Surrogate-model predictions for materials that may not exist (not first-principles results):

Calculations on HgSnTlS4 (No. 4) with ML-r²SCAN+rVV10 yield a mean electron mass of 0.66 electron masses.